Machine-learning estimates, not calculations

ML-estimated HSE06 gives Se migration by the vacancy mechanism in SiO2 in P3221 (α-quartz, on O's site, paired with a vacancy of O, charge +2) an activation energy for migration of 3.83 eV.
ML-predicted r2SCAN predicts that mobile interstitial Ti, q = +4 in SnO in P4/nmm (tetragonal) has a diffusion barrier of 1.04 eV.
ML-r²SCAN gives interstitial vanadium diffusion in tetragonal zirconium(IV) oxide (q=+5) a migration barrier of 2.5 eV.
estimated r2SCAN gives C migration by the interstitial mechanism in Y3Al5O12 in Ia-3d (garnet, charge -2) an energy barrier for diffusion (excluding formation) of 1.3 eV.
surrogate HSE06 gives In_int, q = +1 in CdTe in F-43m (zinc-blende) a migration barrier of 0.89 eV.
ML-estimated r2SCAN predicts that the -2 state of S(i) in SnO2 in P42/mnm (rutile) has a hopping barrier for long-range diffusion of 0.56 eV.
surrogate HSE06 gives F atom at an interstitial site carrying total charge +1 in ZnSe (zinc-blende) an activation energy for migration of 1.41 eV.
ML-r2SCAN predicts that interstitial Cu atoms in charge state +3 in rutile TiO2 has a migration barrier of 0.47 eV.
ML-estimated r2SCAN gives the interstitial Mo atom in the +1 charge state in C (diamond-cubic) a migration barrier of 3.31 eV.
surrogate r2SCAN gives B_N bound to a nearest-neighbour N vacancy in ZrN (rock-salt) a migration enthalpy of 3.77 eV.
ML-HSE06 gives interstitial Ba atoms in the +2 charge state in BeO in P63mc (wurtzite) a migration barrier of 1.7 eV.
estimated HSE06 predicts that the interstitial I atom carrying total charge -1 in 4H-SiC has a migration barrier of 1.33 eV.
surrogate r2SCAN gives interstitially diffusing Co in the +3 charge state in BN in P63/mmc (hexagonal) a migration enthalpy of 0.63 eV.
ML-estimated r2SCAN gives As migration by the vacancy mechanism in Al in Fm-3m (fcc, on Al's site, paired with a vacancy of Al) a hopping barrier for long-range diffusion of 0.87 eV.
surrogate r2SCAN predicts that Se_O–V_O pair in charge state 0 in tetragonal SrTiO3 has a rate-limiting migration barrier of 2.23 eV.
ML-r2SCAN gives Cu substituting La and migrating via a La vacancy carrying total charge -4 in hexagonal La2O3 a migration barrier of 1.64 eV.
ML-estimated r2SCAN predicts that the +1 state of interstitially diffusing N in Al2O3 in R-3c (corundum) has a hopping barrier for long-range diffusion of 2.71 eV.
surrogate r2SCAN predicts that the interstitial Be atom with charge +2 in YOF in R-3m (rhombohedral) has a long-range migration barrier of 0.99 eV.
ML-predicted HSE06 gives migration of interstitial O in GaN in P63mc (wurtzite, charge +2) a migration energy of 2.12 eV.
estimated r2SCAN gives N on F moving with a neighbouring V_F in charge state -1 in CaF2 (fluorite-type) a diffusion barrier of 1.32 eV.
surrogate r2SCAN predicts that Ni_i(+1) in Sc2O3 (bixbyite) has a rate-limiting migration barrier of 0.85 eV.
ML-predicted r2SCAN gives Bi interstitial carrying total charge +3 in WS2 in P63/mmc (bulk 2H) a migration energy of 1.64 eV.
surrogate HSE06 predicts that the interstitial Ru atom [0] in Si2N2O (orthorhombic) has a migration enthalpy of 0.71 eV.
ML-r2SCAN predicts that the interstitial Pd atom with charge 0 in monoclinic HfO2 has an energy barrier for diffusion (excluding formation) of 2.32 eV.